Machine-learned estimates follow: all values approximate what the named method would give, and none is a calculation or measurement. Some random noise has been added.

Density functional theory with surrogate HSE06 puts the pairwise binding energy for a complex of Sn on the W sublattice and an extra Fe atom on the monolayer at nearest-neighbour separation in monolayer WSe2 (remark: all defects neutral) at 2.9 eV.
The interfacial work of separation (both surfaces relaxed, impurity retained by the one that binds it more strongly) that surrogate r2SCAN assigns to Rh(001)/In2O3(110) (bixbyite structure) with 9.0 atoms/nm² of C between film and substrate (remark: not checked against measurements) is 1.3 J/m².
For Co(0001) in contact with pseudobrookite-type Ta3N5(011) across an interface containing 0.43 ML of Cr (remark: not checked against measurements), surrogate r2SCAN gives the relaxed work of separation (impurity left on the energetically preferred surface) as 3.0 J/m2.
The surrogate HSE06 functional places the association energy (energy released on pairing, with all species neutral) for a vacancy on the Se sublattice directly beside one Ni atom in place of a host W atom in bulk 2H-WSe2 at about 1.4 eV.
In the surrogate HSE06 description of a single Si atom replacing Hf directly beside Se substituting for O in HfO2 (P21/c), the complex binding energy (sum of the two neutral formation energies minus that of the neutral pair) is 2.2 eV.
Surrogate HSE06 puts the interstitial trapping energy (energy before capture minus energy after, neutral charge states throughout) for one Cu atom in an interstitial position trapped by a cluster of three Sb substituted next to a vacancy in Ge (Fd-3m) at about 2.4 eV.
The value we adopt for the surrogate HSE06 pairing energy (isolated neutral defects minus neutral pair, positive if bound) of the F_Si substitutional defect in the first coordination shell of a single Hf atom replacing Si in SiGe, ordered as zinc blende (the real alloy is random) is 1.7 eV.
Our surrogate r2SCAN estimate of the relaxed work of separation for the Ag(001)/TaN(10-10) (tungsten carbide structure) interface after the addition of 1.09 ML of B (remark: not checked against measurements) is about 1.4 J/m2.
Surrogate HSE06 puts the pair binding energy for the C-on-Ge substitution paired with Sr on the Ge sublattice at nearest-neighbour distance in germanium (remark: all defects neutral) at 0.70 eV.
Method: surrogate HSE06; property: pair binding energy (neutral charge states, negative if unbound); structure: one Hf atom in an interstitial position and Ga occupying one Ge site side by side in SiGe; value: 1.46 eV.
As for Te substituting for Sb in the first coordination shell of a single Ga vacancy in zinc-blende GaSb (remark: all defects neutral), the defect-defect binding energy with surrogate HSE06 comes out at 1.3 eV.
Applied to the F_i defect bound to a complex of one vacancy and four B on adjoining lattice sites in silicon, surrogate HSE06 gives the capture energy (drop in energy on adding one neutral interstitial to the neutral cluster) as 2.8 eV.
When substitutional Al on the Si site at the interface of Sr on Si(110) (remark: an idealized interface) is treated with surrogate r2SCAN, the segregation energy per dopant atom is about -1.10 eV.
The relaxed work of adhesion that surrogate r2SCAN assigns to the Sn(100)/ZrO2(210) (polar orthorhombic hafnia structure) interface after the addition of S impurities at 9.5e14 cm⁻² (remark: not checked against measurements) is 0.4 J/m².
In this work, the interfacial dopant segregation energy for Al at a site normally held by Si at the interface that Si(001) forms with HfN (remark: an idealized interface) at the surrogate r2SCAN level is -1.2 eV.
The relaxed adhesion energy (work per area to split the interface, minimized over which surface keeps the impurity) obtained with surrogate r2SCAN for an overlayer of Cd(0001) on B-ended CuAl2-type Ta2B(001) with Zr at 7.0 atoms per nm² at the buried interface (remark: not checked against measurements) is 2.2 J/m².
